# Properties predicted by machine learning (not simulated directly)

| Crystal | Space group | Case | Theory | Remark | Result |
|---|---|---|---|---|---|
| non-crystalline SnO2-SiO2-ZrO2 (21 mol% SiO2 and 9 mol% ZrO2, balance SnO2) | - | - | ML-r2SCAN+rVV10 | a learned potential made the glass | E_form -2.1 eV atom⁻¹ |
| Sr3CaO4 | Cmmm | - | ML-r2SCAN+rVV10 | - | hole effective mass mh* 1.4 m_0 |
| interface between Ru(0001) and Ti-ended Ti2SnC(0001) (211 MAX structure) | - | - | ML-r2SCAN+rVV10 | this method failed a lab check | interface separation energy 5.7 J m-2 |
| ZnS(001)/Hf3Rh5 interface | - | - | ML-r2SCAN with HSE06 band edges | this method failed a lab check | electron Schottky barrier 1.0 eV |
| Ti2(MoN2)3 | C2/c | - | ML-r²SCAN | - | predicted Eg 0.0 eV |
| non-crystalline Se54Ge35P11 | - | - | ML-r2SCAN with HSE06's shift | a learned potential made the glass; this method failed a lab check | predicted optical band gap Eg from the Tauc plot 1.3 eV |
| InSc3N4 | Cm | - | ML-r²SCAN | - | ε(0) 15 |
| non-crystalline Se57S30Sb13 | - | - | ML-r2SCAN with HSE06's shift | a learned potential made the glass; this method failed a lab check | predicted optical band gap Eg from the Tauc plot 1.5 eV |
| K2CdO2 | Pbcn | C on O's site | ML-r2SCAN with HSE06 band edges | further charges may be stable | (0/-) acceptor level above the valence band 2.7 eV |
| LaYSbS | P1 | - | ML-r2SCAN+rVV10 | - | shear modulus μ 42 GPa |
| a-Ta0.9Zr0.1O1.49N0.64 on top of 4H-SiC | - | - | ML-r2SCAN with hybrid band edges | a learned potential made the glass; this method failed a lab check | electron injection barrier -0.3 eV |
| Dy2O3(110) on InP(110) | - | - | ML-r2SCAN+rVV10 | this method failed a lab check | work of separation per unit area 0.8 J m-2 |
| EuNi2As2 | I4/mmm | - | ML-r²SCAN | - | plasma energy 3.7 eV |
| ZnMg3Se4 | I-42m | (101) slab | ML-r2SCAN+rVV10 | - | ionisation energy 6.2 eV |
| V3P | Pnma | (010) slab | ML-GGA-PBEsol | - | E_vac − EF 4.1 eV |
| AlGaN2(000-1)/Ti3Ir interface | - | - | ML-r2SCAN with HSE06 band edges | this method failed a lab check | electron Schottky barrier 1.5 eV |
| Tl2SnTeS2 | Pmn21 | 300 K | ML-r2SCAN+rVV10 | - | κ_lat without phonon-isotope scattering 0.4 W/(m·K) |
| non-crystalline SiO2-Al2O3-TiO2-La2O3 (molar ratio 63.8:17.8:13.5:4.9) | - | - | ML-r²SCAN | a learned potential made the glass | E_form -3.1 eV atom⁻¹ |
| TbFe6Ga6 | Immm | (010) surface | ML-RPBE | - | H adsorption energy (RPBE) -0.6 eV |
| Sc2FeC2 | Pnma | (013) slab | ML-r²SCAN | - | E_vac − EF 3.5 eV |
| BaHf0.25Ti0.75O3/CaSnO3 on AgTaO3(001) | - | - | an ML model of a dielectric-dependent hybrid with spin–orbit coupling | this method failed a lab check | valence-band edge of BaHf0.25Ti0.75O3 above that of CaSnO3 0.8 eV |
| ZrSe2 | P-3m1 | Br-for-Se substitution (BrSe), in the growth environment that most promotes this defect | ML-r2SCAN+rVV10 with HSE06 band edges | further charges may be stable | formation energy with the Fermi level at midgap -0.3 eV |
| amorphous Si62Fe38 oxynitride with 54% N | - | - | ML-r2SCAN+rVV10 | a learned potential made the glass | volumetric mass density 3.6 g/cc |
| AmHg9P3S12I3Cl5 | P21/c | - | ML-r2SCAN+rVV10 | - | hole effective mass mh* 8 m_0 |